These calculated values have been blurred a little, so none is exact.

Estimated Ev(Mo0.25W0.75Se2) - Ev(PtS2) for a PtS2/MoxW1−xSe2 (x = 0.25) van der Waals heterostructure (remark: this method failed a lab check: barrier for holes) (approximate r2SCAN+rVV10 with HSE06 band edges): about 2.04 eV.
Using approximate r2SCAN+rVV10 with HSE06 band edges, we find that the Ev(PtTeSe) - Ev(HfSSe) for a HfSSe/PtTeSe van der Waals heterostructure (remark: this method failed a lab check: barrier for holes) is about 0.28 eV.
The approximate r2SCAN+rVV10 with HSE06 band edges result for the Ev(TiNBr) - Ev(PtSTe) of a PtSTe/TiNBr van der Waals heterostructure (remark: unreliable, as it has next to no gap; this method failed a lab check: barrier for holes) is -1.09 eV.
We consider a WSSe/HfSe2 van der Waals heterostructure (remark: this method failed a lab check: barrier for holes), for which the approximate r2SCAN+rVV10 with HSE06 band edges Ev(HfSe2) - Ev(WSSe) is about -0.49 eV.
The approximate r2SCAN+rVV10 with HSE06 band edges data give the Ev(Bi2Te3) - Ev(MoSe2) for MoSe2 on Bi2Te3 (remark: this method failed a lab check: barrier for holes) as about 0.42 eV.
Checked the approximate r2SCAN+rVV10 with HSE06 band edges Ev(MoS2) - Ev(BiOCl) for BiOCl on MoS2 (remark: this method failed a lab check: barrier for holes) and got 1.8 eV.
Approximate r2SCAN+rVV10 with HSE06 band edges Ev(HfS2) - Ev(CdBr2) for a CdBr2/HfS2 van der Waals heterostructure (remark: this method failed a lab check: barrier for holes): about 1.83 eV.
If approximate r2SCAN+rVV10 with HSE06 band edges is used for a TeO2/SnS2 van der Waals heterostructure (remark: this method failed a lab check: barrier for holes), the resulting Ev(SnS2) - Ev(TeO2) is -0.76 eV.
Approximate r2SCAN+rVV10 with HSE06 band edges puts the Ev(BiTeI) - Ev(BiTeBr) for BiTeBr on BiTeI (remark: this method failed a lab check: barrier for holes) at 0.7 eV.
With the approximate r2SCAN+rVV10 with HSE06 band edges functional, the Ev(MgPSe3) - Ev(GeH) for a GeH/MgPSe3 van der Waals heterostructure (remark: this method failed a lab check: barrier for holes) works out to about -1.7 eV.
Method: approximate r2SCAN+rVV10 with HSE06 band edges; property: Ev(WTeS) - Ev(Mo0.75W0.25Te2); structure: Mo0.75W0.25Te2 on WTeS (remark: this method failed a lab check: barrier for holes); value: -0.7 eV.
For a Sb2Te3/BiOI van der Waals heterostructure (remark: this method failed a lab check: barrier for holes), the Ev(BiOI) - Ev(Sb2Te3) expected from approximate r2SCAN+rVV10 with HSE06 band edges is about -1.15 eV.
